Predictions of a model fitted to DFT (not calculations)

ML-DFT (r2SCAN) predicts that Mn$_{22}$Mo$_{33}$Nb$_6$V$_4$ (R3m) has a cohesive energy E$_c$ including the spin-orbit interaction of 4.9 eV/atom.